According to ML-r2SCAN with HSE06 band edges, O vacancy in CaTeO4 (space group Pnma) (remark: further charges may be stable) has a (1+/0) level relative to the valence band maximum of 1.54 eV.
At the ML-r2SCAN+rVV10 level, glassy Al₂₅.₃B₅Si₄.₂Ti₃.₈O₆₁.₆ (remark: a learned potential made the glass) shows a mass density ρm of 3.01 g/cm3.